Machine-learning estimates for materials that may not exist:

With ML-r²SCAN+rVV10 with HSE06 band edges, we obtain for nickel(111) on top of indium oxide (01−12) (corundum structure) an electron barrier of -0.1 eV. Calculations on Mg3B7O13S (I-4c2) with ML-PBEsol+U yield an electronic permittivity of 3.1. With ML-r²SCAN+rVV10, we obtain for sodium(110) on top of dimolybdenum boride (101) (CuAl2 structure) (remark: this method failed a lab check) a work of separation of 1.5 J/m². Calculations on HScO2 (P2_1/c) with ML-DFT-r2SCAN yield an electronic permittivity of 3.7. Calculations on the Bi4TeO5(30-1) surface (P2_1/m) with ML-r²SCAN+rVV10 yield a surface energy of 0.3 J/m². With ML-DFT-r2SCAN, we obtain for La2Pd4AuZn3 (P-4m2) a plasma frequency of 4.2 eV. Calculations on amorphous Si95V5 oxynitride with 19% N with ML-DFT-r2SCAN (remark: a learned potential made the glass) yield a formation energy of -2.5 eV/atom. With ML-r²SCAN+rVV10, we obtain for hexagonal Zr3Al3C5(0001) deposited on indium monoselenide (0001) [P6_3/mmc] (remark: this method failed a lab check) a work of separation of 1.3 J/m².